Every entry in this file is a machine-learned estimate of what the listed functional would return, not a calculated or measured result. Some random noise has been added.

ML-r2SCAN+rVV10 work of separation (relaxed, with the impurity staying on whichever surface gives the lower energy) for the Al(001)/β-gallia-type Ga2O3(010) boundary decorated with 5.1e14 Si atoms per square centimetre (remark: this method failed a lab check: a work of adhesion's change between two substrates): about 1.6 J/m².
The defect-pair binding energy (all species neutral, positive for attraction) for one Mo atom in an interstitial position and Mg on the Si sublattice in adjacent positions in the silicon lattice, according to ML-HSE06, is about 1.82 eV.
Note on SiGe containing Re on the Si sublattice and one S atom in an interstitial position as nearest neighbours: pair binding strength (energy by which the neutral pair lies below its separate neutral constituents) with ML-HSE06 is 1.6 eV.
With the ML-HSE06 functional, the pair binding energy (neutral charge states, negative if unbound) for the Au-on-Al substitution directly beside an interstitial Zn atom in Al2O3 (C2/m) works out to 5.1 eV.
In this work, the relaxed separation energy per unit area for the Ag(111)/MoO2(-101) (tugarinovite structure) stack with H at an areal density of 12.9 nm^-2 between the layers (remark: this method has passed no lab check, and failed one on pairs that react) at the ML-r2SCAN+rVV10 level is about 0.4 J/m².
Property: complex binding energy (sum of the two neutral formation energies minus that of the neutral pair); system: a pair of adjacent defects in bixbyite Sc2O3 comprising Zr occupying one Sc site and Sr substituting for Sc; ML-HSE06 value: 4.5 eV.
If you need the dopant segregation energy (positive if the dopant prefers the semiconductor interior to every interface site) for a substitutional S atom at the junction of Ni3Si and Ge(110) (remark: an idealized interface), ML-r2SCAN gives about -2.45 eV.
For a system consisting of interstitial Li placed at the Zr3Cu4Si2 (relaxed from COD 1539121)-on-Si(110) interface (remark: an idealized interface), the ML-r2SCAN energy of segregation (dopant at the optimal interface site minus dopant in the semiconductor) is about -0.67 eV.
